{"compound": "LuBCO", "space_group": "#186", "method": "ML-r2SCAN", "hole mass [m_e]": 0.65}
{"compound": "Y2InC2", "space_group": "I4/mmm", "system": "(001) surface", "method": "ML-r2SCAN", "adsorption energy of NH3 by r2SCAN [eV]": -0.90}
{"compound": "Sr3VO5", "space_group": "I4/mcm", "method": "ML-r2SCAN+U+rVV10", "shear modulus [GPa]": 48.2}
{"compound": "BaMgMo3O8", "space_group": "#186", "method": "ML-r2SCAN", "shear modulus [GPa]": 46.0}
{"compound": "(100)-oriented Li3RhGa4 surface", "space_group": "#229", "method": "ML-r2SCAN", "work function [eV]": 3.32}
{"compound": "(11-2)-oriented Mg5ZnIn2Cu4 surface", "space_group": "#8", "method": "ML-r2SCAN", "work function [eV]": 3.97}
{"compound": "K2TiIn2GeS8", "space_group": "#43", "method": "ML-r2SCAN", "formation energy [eV/atom]": -1.07}
{"compound": "Ba2Mn2Be2As2Te3", "space_group": "#119", "method": "ML-r2SCAN+rVV10", "shear modulus [GPa]": 29.5}
{"compound": "amorphous Si48Mg41Al11 oxide", "method": "ML-r2SCAN", "remark": "a learned potential made the glass", "formation energy [eV/atom]": -2.95}
{"compound": "(0001)-oriented C10H6N2O4 surface", "space_group": "#162", "system": "from the bulk band edges", "method": "ML-HSE06", "ionization energy [eV]": 6.28}
{"compound": "monolayer InSe contacted by TiN(110)", "method": "ML-r2SCAN+rVV10 with HSE06 band edges", "remark": "this method failed a lab check", "electron barrier [eV]": 0.64}
{"compound": "hexagonal Dy2O3", "method": "ML-r2SCAN+rVV10", "mean electron effective mass [m_e]": 0.87}